Estimates for ideal, clean interfaces

Sb$_2$Te(0001) [P$\bar{3}$m1] with a TaIrTe$_4$(001) [Pmn2$_1$] overlayer; ML-predicted r²SCAN+rVV10; ideal work of separation: 0.3 J m-2
Nb$_2$Se$_9$(010) [P$\bar{1}$] with a WS$_2$(0001) [P6$_3$/mmc] overlayer; ML-predicted r²SCAN+rVV10; ideal work of separation: 0.2 J m-2